Estimates, from a fitted model

For each compound: ML-estimated lattice parameter a [angstroms]; ML-estimated melting point [kelvins]; ML-estimated volume per atom [Å³]
CaBe2Ge2-type PrNi₂As₂ = 4.095 1742 16.4
hexagonal Nd₂(Zn₂Hg)₃ (space group P6̄2m) = 6.54 1108 20
cubic rubidium lead trichloride (space group Pm3̄m) = 5.575 768 34
cubic Ca₂FeNi (space group F4̄3m) = 7.21 915 24
Si0.9Ge0.1C (space group F-43m) = 5.124 2643 10.5
cubic Fe₄Ni₀.₀₅In₀.₉₅ (space group Im3̄m) = 5.872 1454 13.5
cubic SZn₁₃ (space group Fm3̄c) = 9.87 851 15.7
tetragonal CeCu₂Si₀.₃Ge₁.₇ (space group I4/mmm) = 4.137 1519 17.4